Estimated by a model fitted to DFT

crystal, symmetry, system, method, remark, result
monoclinic ZrO2, P21/c, nearest-neighbour configuration of a vacancy on the Zr sublattice and one Mg atom in place of a host Zr atom, ML-predicted HSE06, shallow levels aren't counted, transition level below conduction band (0/-2) 3.58 eV
diamond cubic Si, -, nearest-neighbor pair of interstitial Cu and Sb replacing a Si atom, ML-predicted HSE06, shallow levels aren't counted, transition level below conduction band (+1/0) 0.25 eV